ML estimates for real and hypothetical materials:

We ran ML-r²SCAN on the (010) surface of CBi2 [P2/m] and found that its workfunction is 3.86 eV.
When a (111)-oriented surface of Ti3La [Pm-3m] is calculated with ML-DFT-LDA, the workfunction is 3.57 eV.
When a (110)-oriented surface of ZnSr [Cmcm] is calculated with ML-r²SCAN, the workfunction is 2.35 eV.
We ran ML-r²SCAN on a (01-15)-oriented surface of Co7Mn2Y3 [R-3m] and found that its workfunction is 3.42 eV.